# Properties predicted by machine learning for known or invented materials

cubic MgO(100) grown on orthorhombic ScAlN2(010) [wurtzite (10-10)] by ML-r2SCAN+rVV10 (remark: this method failed a lab check) -> ideal work of separation 1.1 J m-2
rhombohedral PtTe(0001) grown on rhombohedral NiTiO3(0001) by ML-r2SCAN+rVV10 (remark: this method failed a lab check) -> ideal work of separation 0.6 J m-2
orthorhombic Pd7Se4(100) grown on hexagonal MoTe2(0001) by ML-r2SCAN+rVV10 (remark: this method failed a lab check) -> ideal work of separation 0.9 J m-2
hexagonal PtSb(10-10) grown on cubic MgAl2O4(100) by ML-r2SCAN+rVV10 (remark: this method failed a lab check) -> ideal work of separation 0.9 J m-2
cubic LuPd(111) grown on hexagonal CdSe(10-10) by ML-r2SCAN+rVV10 (remark: this method failed a lab check) -> ideal work of separation 1.7 J m-2
Ccce AuSn4(010) on R-3m NaYS2(10-14) by ML-r2SCAN+rVV10 (remark: this method failed a lab check) -> ideal work of separation 0.5 J m-2
monoclinic NdCuS2(001) grown on hexagonal ZnO(10-10) by ML-r2SCAN+rVV10 (remark: this method failed a lab check) -> ideal work of separation 1.1 J m-2
hexagonal Nb4AlC3(0001) grown on tetragonal MgSb2O6(101) by ML-r2SCAN+rVV10 (remark: this method failed a lab check) -> ideal work of separation 3.9 J m-2
P63mc AlN(10-10) on Fd-3m Si(110), fit 3 by ML-r2SCAN+rVV10 (remark: this method failed a lab check) -> ideal work of separation 2.3 J m-2
Ibam Ti6Ge5(010) on I4/m Hf5Te4(110) by ML-r2SCAN+rVV10 (remark: this method failed a lab check) -> ideal work of separation 1.6 J m-2
Imm2 Cu2GeTe3(010) on F-43m InAs(100) by ML-r2SCAN+rVV10 (remark: this method failed a lab check) -> ideal work of separation 1.0 J m-2
P-3m1 SrMg2Sb2(10-11) on Pnma PtSi(101) by ML-r2SCAN+rVV10 (remark: this method failed a lab check) -> ideal work of separation 1.4 J m-2
tetragonal NbP(001) grown on cubic Ge(100) by ML-r2SCAN+rVV10 (remark: this method failed a lab check) -> ideal work of separation 3.2 J m-2
hexagonal CrSb(0001) grown on cubic TaN(100) by ML-r2SCAN+rVV10 (remark: this method failed a lab check) -> ideal work of separation 2.2 J m-2
hexagonal SrAg5(10-10) grown on tetragonal InGaP2(100) [zincblende (110)] by ML-r2SCAN+rVV10 (remark: this method failed a lab check) -> ideal work of separation 1.4 J m-2
Pm-3m Ti3InN(111) on Fm-3m CdF2(111), fit 3 by ML-r2SCAN+rVV10 (remark: this method failed a lab check) -> ideal work of separation 2.4 J m-2